# Approximate values from a learned model for known or invented materials

[ML-HSE06+SOC] interface of In₀.₅₆₂₅Ga₀.₄₃₇₅P with In₀.₅Ga₀.₅As₀.₁₈₇₅P₀.₈₁₂₅, coherently strained to (110)-oriented ZnSe (remark: this method failed a lab check): conduction-band edge of In₀.₅Ga₀.₅As₀.₁₈₇₅P₀.₈₁₂₅ above that of In₀.₅₆₂₅Ga₀.₄₃₇₅P = -0.03 eV
[ML-r²SCAN+rVV10] AgLuS₂ in I4₁/amd, tetragonal, temp. 300 K: monoisotopic lattice thermal conductivity = 1.58 W m-1 K-1
[ML-HSE06] non-crystalline As₃₉Ge₈S₃₆Se₁₇ (remark: a learned potential made the glass): estimated gap without tail states = 2.45 eV
[ML-r2SCAN] amorphous Fe69B23Ta8 (remark: a learned potential made the glass; the modulus is about 15% above a fully relaxed glass's): modulus of elasticity = 184 GPa